Estimated by a model fitted to DFT

hexagonal MnSb (10-10) covered by hexagonal YSi2 (11-20) | estimated r²SCAN+rVV10 | interface separation energy 1.18 J/m²
cubic PrB6 (111) covered by cubic NdB6 (111) | estimated r²SCAN+rVV10 | interface separation energy 2.88 J/m²
Hf (0001) bonded to ruthenium diboride-type OsB2 (110) | estimated r²SCAN+rVV10 (remark: this method has passed no lab check, and failed one on pairs that react) | work of interfacial separation per unit area 5.28 J/m²
hexagonal GaN (0001)A covered by hexagonal YB2 (10-10) | estimated r²SCAN+rVV10 (remark: this method failed a lab check: work of separation) | interface separation energy 4.07 J/m²
hexagonal Zr2InN (10-10) covered by tetragonal TaAs (103) | estimated r²SCAN+rVV10 | interface separation energy 1.82 J/m²
hexagonal LiO (10-12) covered by cubic Na3OCl (100) | estimated r²SCAN+rVV10 | interface separation energy 1.19 J/m²
orthorhombic SrNbO3 (010) covered by cubic Ti3InN (100) | estimated r²SCAN+rVV10 | interface separation energy 3.98 J/m²
W (110) bonded to rutile-type RuO2 (100) | estimated r²SCAN+rVV10 (remark: this method has passed no lab check, and failed one on pairs that react) | work of interfacial separation per unit area 4.39 J/m²
rhombohedral CaCN2 (01-12) covered by hexagonal Be (10-10) | estimated r²SCAN+rVV10 (remark: this method failed a lab check: work of separation) | interface separation energy 1.16 J/m²
hexagonal ZnS (0001)A covered by orthorhombic CuTe (001) | estimated r²SCAN+rVV10 (remark: this method failed a lab check: work of separation) | interface separation energy 0.21 J/m²
cubic HoNiSb (110) covered by orthorhombic Ag2GeS3 (100) | estimated r²SCAN+rVV10 | interface separation energy 1.37 J/m²
cubic KZnF3 (100) covered by cubic Pd3Sn (110) | estimated r²SCAN+rVV10 (remark: this method failed a lab check: work of separation) | interface separation energy 1.01 J/m²
Fdd2 Y3Ge5(001) on Pca21 CoAsS(010) | estimated r²SCAN+rVV10 (remark: this method failed a lab check: work of separation) | interface separation energy 1.36 J/m²
P6/mmm LaZn5(0001) on Pnma Cr3C2(001) | estimated r²SCAN+rVV10 | interface separation energy 3.24 J/m²
P63/mmc Ho(0001) on P63mc Ru7B3(0001) | estimated r²SCAN+rVV10 | interface separation energy 4.68 J/m²
Fm-3m Cu(111) on P42/ncm AuBr(001) | estimated r²SCAN+rVV10 (remark: this method failed a lab check: work of separation) | interface separation energy 0.46 J/m²
P6/mmm YCo5(0001) on P63/mmc BN(0001) | estimated r²SCAN+rVV10 (remark: this method failed a lab check: work of separation) | interface separation energy 0.95 J/m²
P63/mmc Hf(10-11) on R-3m NiBr2(0001) | estimated r²SCAN+rVV10 (remark: this method failed a lab check: work of separation) | interface separation energy 0.59 J/m²
tetragonal HfSiS (001) covered by cubic TiW (110) [bcc (110)] | estimated r²SCAN+rVV10 | interface separation energy 2.55 J/m²
trigonal CaZn2As2 (0001) covered by hexagonal TaSi2 (0001) | estimated r²SCAN+rVV10 (remark: this method failed a lab check: work of separation) | interface separation energy 1.63 J/m²
Fd-3m LuRh2(110) on P-3m1 Rb2PtC2(10-10) | estimated r²SCAN+rVV10 (remark: this method failed a lab check: work of separation) | interface separation energy 0.76 J/m²
orthorhombic Ir2Si (100) covered by orthorhombic CuSe2 (010) | estimated r²SCAN+rVV10 | interface separation energy 2.28 J/m²
tetragonal Nb5Te4 (110) covered by orthorhombic LaRh (010) | estimated r²SCAN+rVV10 | interface separation energy 1.19 J/m²
orthorhombic GdGaO3 (110) covered by cubic ScPt (110) | estimated r²SCAN+rVV10 (remark: this method failed a lab check: work of separation) | interface separation energy 1.79 J/m²